Crystal  Method  Remark  φBn [eV]
AlGaN₂(101̄0) with a Pd₅In₃ overlayer  ML-r2SCAN with HSE06 band edges  this method failed a lab check  2.28
CdSe(0001) with a Mn₃GaC overlayer  ML-r2SCAN with HSE06 band edges  this method failed a lab check  -0.28
WSi2 on Ge(111)  ML-r2SCAN with HSE06 band edges  this method failed a lab check  0.69
Mo3S4 on Ga2AsSb(110)  ML-r2SCAN with HSE06 band edges  this method failed a lab check  0.18
F-terminated diamond(110) with a ZrNi overlayer  ML-r2SCAN with HSE06 band edges  this method failed a lab check  0.78
ZnO(0001̄) with an Y₃Ge₅ overlayer  ML-r2SCAN with HSE06 band edges  this method failed a lab check  -0.07
InAs(110) with a VPd₃ overlayer  ML-r2SCAN with HSE06 band edges  this method failed a lab check  -0.37
BAs(110) with a HfW₂ overlayer  ML-r2SCAN with HSE06 band edges  this method failed a lab check  1.24
AlSb(110) with an AuCu₃ overlayer  ML-r2SCAN with HSE06 band edges  this method failed a lab check  0.96
ScAg4 on Ge(111)  ML-r2SCAN with HSE06 band edges  this method failed a lab check  0.37
6H-SiC(0001̄) with a PdZn overlayer  ML-r2SCAN with HSE06 band edges  this method failed a lab check  1.08
YPb3 on GaAs(110)  ML-r2SCAN with HSE06 band edges  this method failed a lab check  0.57
Ge(110) with a Pt₂Ga₃ overlayer  ML-r2SCAN with HSE06 band edges  this method failed a lab check  0.65
CdZnTe₂(001) with a VIr overlayer  ML-r2SCAN with HSE06 band edges  this method failed a lab check  0.88
AlGaN₂(0001̄) with a CuTe overlayer  ML-r2SCAN with HSE06 band edges  this method failed a lab check  2.86
GaP(100) with an YGa overlayer  ML-r2SCAN with HSE06 band edges  this method failed a lab check  0.91